# Values estimated by a neural network for materials that may not exist (not first-principles results)

[ML-r²SCAN] La₂ZnAg₃ (P4/mmm): reflectance (550 nm) = 62 %
[ML-r²SCAN] Zr₅Si₂Bi₂ (Cmce): reflectance (550 nm) = 44 %
[ML-r²SCAN] Ca₄Zn₃Cu₃Ni₂Sn₈ (P-4m2): reflectance (550 nm) = 48 %
[ML-r²SCAN] Mg2Ga3B10 (P6/mmm): reflectance (550 nm) = 43 %
[ML-r²SCAN] LiAlCu3Pd2Rh (P4mm): reflectance (550 nm) = 60 %
[ML-r²SCAN] NbZr₆Ge₆ (Fmm2): reflectance (550 nm) = 48 %
[ML-r²SCAN] Mg₄Co₃Si (Pmm2): reflectance (550 nm) = 55 %
[ML-r²SCAN] Zr₄Nb₄Si₄Sb₉ (P1): reflectance (550 nm) = 51 %
[ML-r²SCAN] CuNiMn2S4 (I-42m): reflectance (550 nm) = 25 %
[ML-r²SCAN] Cu₃Ag₇ (C2/m): reflectance (550 nm) = 82 %
[ML-r²SCAN] SrAg2MnSi (I4mm): reflectance (550 nm) = 52 %
[ML-r²SCAN] Sr₂Zr₂SbAs₂P (P-3m1): reflectance (550 nm) = 35 %